Machine-learning estimates, not calculations

TiSi$_2$(001) (Fddd) deposited on orthorhombic Sr$_2$Si(010); ML-r2SCAN+rVV10 (remark: this method failed a lab check: work of separation); interface separation energy: 1.88 J m⁻²
Fm-3m CaSe(100) on P4/nmm LaSF(101); ML-r2SCAN+rVV10; interface separation energy: 0.92 J m⁻²
rhombohedral NaHF$_2$(01-12) deposited on tetragonal InGaP$_2$(100) [zincblende (110)]; ML-r2SCAN+rVV10; interface separation energy: 0.39 J m⁻²
cubic HfW$_2$(111) deposited on full-Heusler Co$_2$FeAl(111); ML-r2SCAN+rVV10; interface separation energy: 4.85 J m⁻²